Calculated results with some random noise added

formula & space group & case & theory & remark & result \\
\hline
α-Al2O3 & - & N on O's site next to a vacancy of O & approximate HSE06 & - & energy gain upon N_O(+2) + v_O(+2) → N_O–v_O(+4) -0.22 eV \\
BN & F-43m & missing B atom beside a Mg_B substitution & approximate HSE06 & Mg_B–v_B can rearrange into a lower defect & binding energy (positive if they attract) (Mg_B(-1) + v_B(-1) → Mg_B–v_B(-2)) -0.59 eV \\
4H-SiC & - & Cl in place of one C atom paired with Sc substituting for Si & approximate HSE06 & - & E(-1/-2) − E_VBM 3.37 eV \\
monoclinic ZrO2 & - & Ca on Zr's site next to Nb on Zr's site & approximate HSE06 & the host may rearrange around Ca_Zr(0) & neutral-state association energy 2.49 eV \\
m-HfO2 & - & Sn on the Hf sublattice as a nearest neighbour of the Hf monovacancy & approximate HSE06 & the host may rearrange around Sn_Hf–v_Hf(-1); the host may rearrange around Sn_Hf–v_Hf(-2); Sn_Hf–v_Hf can rearrange into a lower defect & transition level above valence band (-1/-2) 1.86 eV \\
bixbyite Sc2O3 & - & Mg occupying one Sc site as a nearest neighbour of Si occupying one Sc site & approximate HSE06 & - & location of ε(+1/0) above the valence band edge 0.9 eV \\
C & Fd-3m & H on interstitial sites, q = -1, diamond-cubic & approximate r2SCAN & - & long-range migration barrier (in all three dimensions) 2.88 eV \\
wurtzite AlN & - & 0 state of Si_i & approximate r2SCAN & - & migration energy (within the (0 0 1) plane) 0.71 eV \\
wurtzite GaN & - & nearest-neighbour configuration of Sn on the Ga sublattice and the H_i defect & approximate HSE06 & - & binding energy (Fermi level at the conduction band's bottom) 1.14 eV \\
HfZrO4 & Pc & nearest-neighbor pair of W on the Hf site and Mg replacing a Hf atom, an ordered alloy & approximate HSE06 & some electrons of Mg_Hf–W_Hf(-5) may be the host's own; Mg_Hf–W_Hf(-5) may not be converged & -3/-5 thermodynamic level below the CBM -0.06 eV \\
β-Ga2O3 & - & Ga-site Mg with an adjacent Ga vacancy [-4] & approximate HSE06 & The guest and the vacancy have formal charges of one sign, so they may repel, and be kept together only by the definition & diffusion barrier (along [0 1 0]) 1.8 eV \\
A-type La2O3 & - & Zr_La-V_O pair & approximate HSE06 & - & association energy for Zr_La(-1) + v_O(-2) → Zr_La–v_O(-3) 0.5 eV \\